Machine-learning estimates, not calculations

1. 4H-SiC (P63mc), first-neighbour pair formed by a single P atom replacing Si and La on the C sublattice: ML-estimated HSE06 binding energy (positive if they attract) (Fermi level at the valence band's top) -0.37 eV